We used a machine-learned model to estimate what the named method would give for every value below; these are not calculations or measurements. Some random noise has been added.

The ML-estimated HSE defect-pair binding energy for one Zn atom in place of a host Mo atom and one Sb atom in place of a host S atom in adjacent positions in the MoS$_{2}$ monolayer lattice (remark: all defects neutral) is 1.02 eV.
The short answer is that the ML-estimated HSE binding energy of the complex (energy cost of separating the pair) for neutral defects for As on O's site next to S on O's site in rutile TiO2 (P42/mnm) is about 0.3 eV.
Result for the Fe<sub>i</sub>-Cl<sub>O</sub> complex in Cu<sub>2</sub>O (Pn-3m), ML-estimated HSE level, pair binding energy for neutral defects (positive if bound): 0.5 eV.
Note that the ML-estimated HSE Eb (> 0 is attractive) for neutral defects for the Ta interstitial paired with the Cu interstitial in rutile stannic oxide is -0.2 eV.
If ML-estimated HSE is used for the Sb_O-In_Y associate in cubic yttrium(III) oxide, the resulting pairing energy (isolated defects minus complex) for neutral pair from neutral constituents is 0.35 eV.
If ML-estimated HSE is used for WS$_{2}$ monolayer with the F_S substitutional defect sitting right next to Mn substituting for W, the resulting neutral-pair binding energy (positive when the pair is more stable than its separate neutral parts) is 2.4 eV.
With ML-estimated HSE, the binding energy (positive if they attract) (between neutral defects) for Li on C's site next to vanadium on C's site in C (Fd-3m) is 8.0 eV.
For reference, the ML-estimated HSE binding energy (positive if they attract) (between neutral defects) for interstitial hydrogen next to bismuth replacing aluminum in aluminum arsenide is about 0.8 eV.
We consider a C_i-Re_Al pair in rhombohedral LaAlO3, for which the ML-estimated HSE binding energy (> 0 is attractive) for neutral defects is 2.9 eV.
Q: What is the ML-estimated HSE binding energy (positive if they attract) (between neutral defects) for a vacancy of Zn next to Re on In's site in InGaZnO4 (P2/m, an ordered alloy)? A: about 2.1 eV.
System: the complex formed by an interstitial Na atom and S at the O position in α-quartz GeO₂; functional: ML-estimated HSE; pair binding energy for neutral pair from neutral constituents (energy cost of separating the pair): -0.1 eV.
For Bi on Ga's site next to Co on Ga's site in zinc-blende GaSb (F-43m), ML-estimated HSE gives the binding energy of the complex (energy cost of separating the pair) for neutral defects as 1.17 eV.
Using ML-estimated HSE, we find that the pair binding energy for neutral defects (positive if bound) for C on O's site next to Hf on Y's site in cubic Y2O3 (Ia-3) is 3.58 eV.
Estimated binding energy (positive if they attract) (between neutral defects) for Cu replacing Zn complexed with an interstitial Al atom (Cu_Zn–Al_i) in wurtzite zinc oxide (ML-estimated HSE): 3.7 eV.
[ML-estimated HSE] The binding energy Eb (> 0 is attractive) for neutral defects for the molybdenum-oxygen pair (Mo_B–O_N) in h-boron nitride is about 2.0 eV.
System: the B(i)–Sb(S) pair in tungstenite (tungsten disulfide) (#194); functional: ML-estimated HSE; binding energy (positive if they attract) (between neutral defects): 1.4 eV.
